All values below are estimates from a machine-learned model of what the named method would give, not calculations or measurements. Some random noise has been added.

Going by ML-predicted hybrid DFT (HSE06), the incremental interstitial binding energy for Hf at an interstitial site trapped by the dopant-decorated vacancy TeV in Ge (remark: all defects neutral) should be about 2.7 eV.
Note on the Ni-Re pair (Ni$_\text{Si}$–Re$_\text{Ge}$) in zinc-blende Si$_{0.5}$Ge$_{0.5}$ (compositionally ordered alloy): binding energy (positive if they attract) (between neutral defects) with ML-predicted hybrid DFT (HSE06) is about 0.9 eV.
Note that the ML-predicted hybrid DFT (HSE06) E_bind (neutral defects, positive = bound) for the W_i–Li_i complex in Si (silicon) is 0.4 eV.
If ML-predicted hybrid DFT (HSE06) is used for the (Pd_i–Cl_Ge) defect complex in α-germanium, the resulting pair binding energy (neutral defects, positive if bound) is 1.75 eV.
Our ML-predicted hybrid DFT (HSE06) estimate of the E_bind (neutral pair from neutral constituents, isolated defects minus complex) for a molybdenum–calcium defect pair (Mo(i)–Ca(Si)) in diamond cubic Si (Fd-3m) is 2.6 eV.
For the binding energy of the complex for neutral pair from neutral constituents (energy released on pairing) of a complex of a substitutional Li atom and a substitutional Sn atom in α-germanium, ML-predicted hybrid DFT (HSE06) yields 0.50 eV.
For a defect pair of a Zn interstitial defect and a Zn interstitial defect (Znᵢ–Znᵢ) in Si-I, we find the ML-predicted hybrid DFT (HSE06) binding energy (positive if they attract) (between neutral defects) to be 1.1 eV.
[ML-predicted hybrid DFT (HSE06)] The pairing energy (neutral pair from neutral constituents, isolated defects minus complex) for a calcium–chlorine defect pair (Ca_Si–Cl_i) in silicon-I is 3.0 eV.
In this work, the trap binding energy (last interstitial only, all species neutral, positive if trapped) for a single Pt interstitial held at a single GeV defect in diamond cubic Si (Fd-3m) at the ML-predicted hybrid DFT (HSE06) level is 5.1 eV.
For a complex of a Cd-on-Ge substitution and a Li interstitial defect (Cd<sub>Ge</sub>–Li<sub>i</sub>) in zinc-blende Si<sub>0.5</sub>Ge<sub>0.5</sub> (F-43m, no. 216, ordered alloy phase), the binding energy (positive if they attract) (between neutral defects) expected from ML-predicted hybrid DFT (HSE06) is 1.8 eV.
